- melt-quenched amorphous Sn–Pb–Mg–O (27.3 at.% Sn, 6.2 at.% Pb, 2.9 at.% Mg and 63.6 at.% O): ML-r2SCAN+rVV10 (remark: a learned potential made the glass) Young's modulus 98 GPa
- Sr3AlSb3 in Pnma, (100) surface, from the bulk band edges: ML-r2SCAN+rVV10 ionization energy 3.5 eV
- Au₅RhCr₄V₅Ta in P4/mmm: ML-DFT (r2SCAN) formation energy -0.1 eV/atom
- MgLiCs₂AsTe (001) surface in P2₁/m, from the bulk band edges: ML-r2SCAN+rVV10 ionization energy 1.9 eV
- SnBaH₁₂ in P3₁: ML-DFT (r2SCAN) mean electron effective mass 0.8 m_e
- ordered Cs₁.₅K₀.₅PoO₃ in P3̄m1: ML-r2SCAN+rVV10 predicted band gap 3.5 eV
- TaNaO₂ in P6̄m2, temperature: 300: ML-DFT (r2SCAN) mean lattice thermal conductivity with one isotope of each element at 300 K by the Boltzmann equation in r2SCAN 45 W/(m K)
- Na2DyTcO6 in Pm: ML-DFT (r2SCAN) (remark: 4f levels left out) predicted band gap 1.4 eV
- W₅La₃₆SbO₇₂ (1̄11) surface in P1̄: ML-r2SCAN+rVV10 work function 5.2 eV
- As13H10ClFO3S2 in P-1: ML-r2SCAN+rVV10 hole mass 4 m_e
- MoP(101̄0)/Nb₃S₄(101̄0) interface: ML-r2SCAN+rVV10 (remark: this method failed a lab check) work of separation 1.6 J/m²
- MgLi₂GeSe₄ in I4̄2m, neutral V_Li defect, Li-rich: ML-DFT (r2SCAN) formation energy 3.3 eV
- BaO-terminated BaZrO₃(001)/CuAu(101) interface: ML-r2SCAN+rVV10 (remark: this method failed a lab check) work of separation 0.8 J/m²
- VCo₂O₅ in C2/c, at 300 K: ML-r2SCAN+U isotopically pure lattice thermal conductivity 8 W/(m K)
- Co₂Tl₂O₇ in Fd3̄m: ML-DFT (r2SCAN) shear modulus 93 GPa
- Mg2Ta2O5 in P-3m1, interstitial Mg, in the growth that favours it most: ML-r2SCAN with HSE06 band edges (remark: further charges may be stable) formation energy with Fermi level in mid gap 3.8 eV